A fitted model's guesses (not calculations).

| compound | symmetry | system | theory | remark | result |
|---|---|---|---|---|---|
| monoclinic Bi4HgCu2La8B2Se5 | #10 | - | ML-r2SCAN+rVV10 | - | predicted bandgap energy 0.00 eV |
| monoclinic Sn7MgSr8O16 | #8 | - | ML-r2SCANh | - | ΔEf -2.28 eV atom⁻¹ |
| hexagonal Pd2ScLu | #174 | - | ML-DFT (r2SCAN) | - | ΔEf -0.91 eV atom⁻¹ |
| orthorhombic BaSe (barium monoselenide) | #62 | - | ML-DFT (r2SCAN) | - | shear elastic modulus 19.7 GPa |
| Hf solute in hcp Co at 400 K | - | - | ML-DFT (r2SCAN) | - | free energy of grain boundary segregation -0.69 eV |
| HfRu/SiGe (110) metal-semiconductor junction | - | - | ML-DFT (r2SCAN) | - | interface energy per unit area 0.95 J/m^2 |
| crystalline Nb3Al on amorphous Al2O3 | - | - | ML-DFT (r2SCAN) | a learned potential made the glass; this method failed a lab check | effective work function (EWF) 3.91 eV |
| melt-quenched amorphous lithium tantalum oxide (Li0.61Ta0.39O1.28) | - | - | ML-DFT (r2SCAN) | a learned potential made the glass | low-frequency dielectric constant 14.7 |
| Pnma Pt3Ge2 (100)/Cmcm Ta3N5 (001) interface, coincidence cell 2 | - | - | ML-r2SCAN+rVV10 | this method failed a lab check | work of separation 2.20 J/m^2 |
| CdSe/Al0.5625Ga0.4375Sb heterojunction on GaSb(001) | - | - | ML-HSE06 + SOC | this method failed a lab check | conduction band offset (Al0.5625Ga0.4375Sb relative to CdSe) 1.18 eV |
| melt-quenched amorphous Si36.7K7O15.2N41.1 | - | - | ML-r2SCAN+rVV10 | a learned potential made the glass | formation energy -1.50 eV atom⁻¹ |
| KNa2InCl4 | P2/m | - | ML-r2SCAN+rVV10 | - | ΔEf -1.84 eV atom⁻¹ |
| YRh4In2Zn | R-3m | - | ML-DFT (r2SCAN) | - | shear elastic modulus 62 GPa |
| monoclinic K2GeO2N2H4 | #14 | - | ML-DFT (r2SCAN) | without LO-TO splitting | ω_max(Γ) 3527 cm⁻¹ |
| melt-quenched amorphous titanium silicon lanthanum hafnium oxide (Ti0.66Si0.22La0.09Hf0.03O1.955) | - | - | ML-r2SCAN with HSE06's shift | a learned potential made the glass; this method failed a lab check | predicted Tauc optical gap 4.23 eV |
| TmMg7 | Cmcm | - | ML-DFT (r2SCAN) | - | B0 40.6 GPa |
| I-4 Cu2ZnSnS4(001) on R-3m B6O(01-12) | - | - | ML-r2SCAN+rVV10 with HSE06 band edges | - | valence band offset (Cu2ZnSnS4 relative to B6O) 0.55 eV |
| Sr14Sn3P12 | R3 | neutral Sr vacancy, Sr-rich | ML-DFT (r2SCAN) | - | formation energy 3.60 eV |
| tetragonal NbZrMg3Sb6NO18 | #139 | Zr diffusing interstitially, ion charge: 2, path: the easiest | ML-r2SCAN on a learned potential's paths | - | migration energy barrier 2.32 eV |
| PdN2S2 | C2/m | S vacancy | ML-r2SCAN+rVV10 with HSE06 band edges | further charges may be stable | (+/0) defect level above the top of the valence band 0.72 eV |
| F-43m AlAs (110) with a F-43m ScNiBi (110) overlayer | - | - | ML-r2SCAN+rVV10 with HSE06 band edges | - | valence band offset (ScNiBi relative to AlAs) 1.36 eV |
| rhombohedral GaMg6Li12 | #148 | - | ML-r2SCAN+rVV10 | - | B0 22.5 GPa |
| cubic ZnCo3(110) | #225 | - | ML-DFT (r2SCAN) | - | workfunction 4.82 eV |
| a-Ni3B | - | - | ML-DFT (r2SCAN) | a learned potential made the glass | density (d) 8.30 g/cm³ |